Output of a DFT surrogate for possibly hypothetical materials:

| Crystal | Space group | Case | Functional | Remark | Result |
|---|---|---|---|---|---|
| InGeTeS glass (atomic ratio In:Ge:Te:S = 9:11:7:73) | - | - | ML-r2SCAN with HSE06's shift | a learned potential made the glass; this method failed a lab check | predicted Tauc gap 1.72 eV |
| Hf5Ge3 on an InGaAs2(001) substrate | - | - | ML-r²SCAN | - | interface energy 0.09 J/m² |
| Zr3ZnSn3 | Cmcm | (113)-oriented surface | ML-r²SCAN | - | work function 4.24 eV |
| ZrYP glass (atomic ratio Zr:Y:P = 77:15:8) | - | - | ML-r²SCAN | a learned potential made the glass | density 6.04 g/cm³ |
| InAl3Sb4 | P-43m | - | ML-r2SCAN+rVV10 | - | mean linear thermal expansion at 300 K 4.8 ppm/K |
| As2Ge3Se6 | R3m | - | ML-r2SCAN+rVV10 | - | plasma frequency 1.10 eV |
| AlSiPS | P3m1 | - | ML-r²SCAN | - | electronic permittivity by r2SCAN 6.69 |
| SrCaSi | Pnma | interstitial Si | ML-r2SCAN with HSE06 band edges | further charges may be stable | transition level above valence band (0/-1) 0.74 eV |
| Zn2SiF8 | C2/m | - | ML-r²SCAN | - | predicted band gap 5.59 eV |
| Th6PtC4 | Cmcm | (310)-oriented surface | ML-r²SCAN | - | surface energy 1.14 J/m² |
| Hf3TiFe3Mo | Pmm2 | - | ML-r²SCAN | - | bulk modulus 140 GPa |
| ZnTeO2F3 | P-1 | - | ML-r2SCAN+rVV10 | - | mean electron effective mass 1.62 electron masses |
| Fr2ZrSe3 | Cmcm | - | ML-r2SCAN and r2SCAN+rVV10 | - | electronic permittivity 4.86 |
| Pm-3m YZn(110) on Pm-3m ScF3(100) | - | - | ML-r2SCAN+rVV10 | this method failed a lab check | work of separation 1.12 J/m² |
| AuCrO4 | P-1 | - | ML-r2SCAN+U | - | shear modulus 16.7 GPa |
| Sr2MgMnAl10IrPd | R-3m | - | ML-r²SCAN | - | predicted band gap 0.00 eV |
| Mg5Ni2Al | I4/mcm | - | ML-r²SCAN | - | plasma frequency 4.41 eV |
| petzite (Ag3AuTe2) | - | - | ML-G0W0 with spin-orbit coupling | - | predicted band gap 0.51 eV |
| LiTa3O8 | P-43m | at 300 K | ML-r²SCAN | - | isotopically pure lattice thermal conductivity 3.22 W/(m K) |
| Sr6In4Ag2Pd3Pt7 | Imm2 | - | ML-r²SCAN | - | bulk modulus 83 GPa |
| NaNbO3 | Pnna | - | ML-r²SCAN | - | static dielectric constant 40.5 |
| Pd5W2Sb | I4/mmm | (116)-oriented surface | ML-r²SCAN | - | work function 4.67 eV |
| Na3AlGeO4(CO3) | P21/m | - | ML-HSE | - | predicted band gap 5.57 eV |
| CuIn2O4 | P2_1/c | - | ML-HSE06, on the structure from r2SCANh | - | electronic permittivity in HSE06 4.38 |
| Si–B–Mg–O–N glass (19.4 at.% Si, 12.3 at.% B, 7.9 at.% Mg, 51.4 at.% O and 9.1 at.% N) | - | - | ML-r2SCAN with HSE06's shift | a learned potential made the glass; this method failed a lab check | predicted Tauc gap 6.00 eV |
| cubic hafnium nitride (100) deposited on tetragonal zinc antimonate (100) | - | - | ML-r2SCAN+rVV10 with HSE06 band edges | this method failed a lab check | electron barrier -0.53 eV |
| Ag2Te2O5 | C2/c | - | ML-r²SCAN | - | hole mass 3.11 m_e |
| GaCrC2 | P6_3/mmc | (11-20)-oriented surface | ML-RPBE | - | adsorption energy of H by RPBE -0.55 eV |
| BaSm2O4 | I-42d | - | ML-HSE | 4f levels left out | predicted band gap 5.02 eV |
| Zr4N5 | I4/m | nitrogen vacancy diffusion, path: the easiest | ML-r2SCAN on a learned potential's paths | - | migration barrier 2.62 eV |
| CaAg3ZnTa3O12 | R-3 | (11-20)-oriented surface | ML-r²SCAN | - | surface energy 0.95 J/m² |
| Pt2FeRhGa2 | Pmn2_1 | (120)-oriented surface | ML-r²SCAN | - | work function 4.83 eV |